Output of a DFT surrogate for known or invented materials

At the ML-DFT (r2SCAN) level, the (10-1) surface of Y2PtIn (P21/m) shows a vacuum work function of 3.41 eV.
According to ML-DFT (r2SCAN), NaRhGeO₄ (#147) has an electron effective mass m* of 2.73 m₀.
According to ML-r²SCANh, Li₆CuTcO₁₀ (#8) has a static relative permittivity of 11.6.
At the ML-DFT (r2SCAN) level, Sc4Re12Ge2C9Cl10 (C2) shows a ΔE_f of -0.76 eV per atom.
At the ML-r²SCAN+rVV10 level, amorphous B49N51 at 3.434 g/cm³ (remark: a learned potential made the glass) shows a tensile modulus of 673 GPa.
At the ML-r²SCAN+rVV10 with HSE06 band edges level, Ag(001) in contact with antifluorite-structured Na₂O(111) shows a φ_Bn of 2.37 eV.
At the ML-DFT (r2SCAN) level, Ga₁₀Fe₃Sn₅Rh₂ (#129) shows a modulus of rigidity (G) of 41.8 GPa.
At the ML-r²SCAN+rVV10 level, the (001) La₂Ti₃Al₆H₂O₁₉ surface (#10) shows an ionization potential of 6.52 eV.
According to ML-r²SCAN+rVV10 with HSE06 band edges, Fm-3m LaN(100) on C2/c LaNbO4(110), fit 3 has a VBO (LaN − LaNbO₄) of 2.96 eV.
At the ML-r²SCAN+rVV10 level, FeSe₂(010) on a BaCu₂O₂(001) substrate (remark: this method failed a lab check) shows a work of separation (WoS) of 0.85 J m⁻².
At the ML-r²SCAN+rVV10 level, the (100) MgZrSe₃ surface (#70) shows an ionization potential of 5.86 eV.
According to ML-r²SCANh, K₃Al₅O₈(OH)₂ (#5) (remark: without LO-TO splitting) has a highest Γ-point phonon frequency of 2927 1/cm.
According to ML-PBEsol + spin-orbit coupling, PuZn₂N₂ (#164) has an intrinsic resistivity at 300 K of 58 μΩ·cm.
According to ML-r²SCAN+U, CsRbFe₂Cl₃F₃ (#15) (remark: without LO-TO splitting) has a highest Γ-point phonon frequency of 426 1/cm.
According to ML-r²SCAN with HSE06 band edges, Pd₅In₃ in contact with CdZnTe₂(001) (remark: this method failed a lab check) has a φ_Bn of 0.65 eV.
At the ML-r²SCAN+rVV10 level, In(101) in contact with B-terminated CuAl2-structured Mo₂B(001) (remark: this method failed a lab check) shows an interfacial cleavage energy of 1.98 J m⁻².